Machine-learning estimates, not calculations

formula; symmetry; case; method; remark; result
HZO; Pc; Lu_{Hf}–S_{O} complex, long-range-ordered alloy; ML-estimated HSE06 hybrid DFT; shallow levels aren't counted; transition level below conduction band (-1/-3) 0.04 eV
wurtzite aluminum nitride; P6_3mc; Mn_{Al}–H_{i} complex; surrogate HSE06 hybrid DFT; shallow levels aren't counted; transition level below conduction band (+1/0) 4.07 eV
ferroelectric orthorhombic hafnium oxide; -; Mg_{Hf}–K_{i} complex; ML-HSE06 hybrid DFT; shallow levels aren't counted; transition level below conduction band (-1/-3) 0.02 eV
4H-silicon carbide; -; complex of a C interstitial and interstitial vanadium; surrogate HSE06 hybrid DFT; shallow levels aren't counted; transition level below conduction band (0/-1) 0.46 eV
2H-MoS2; P63/mmc; Mg on Mo's site next to N on S's site; surrogate HSE06 hybrid DFT; shallow levels aren't counted; transition level below conduction band (-2/-3) 0.25 eV
diamond-cubic Ge; Fd-3m; Zn on Ge's site next to Zn on Ge's site; estimated HSE06 hybrid DFT; shallow levels aren't counted; transition level below conduction band (-2/-3) 0.26 eV
c-silicon; -; S_{Si}–Na_{i} complex; ML-predicted HSE06 hybrid DFT; shallow levels aren't counted; transition level below conduction band (+2/+1) 1.05 eV